Neural-network predictions for possibly hypothetical materials (not calculations).

Calculations on Ti5Ba5Te13 (space group P-1) with ML-PBEsol+U yield a static permittivity of 26.0.
Calculations on Ce9Te3Se16S8 (space group Cc) with ML-r2SCAN and r2SCAN+rVV10 yield a static permittivity of 26.0.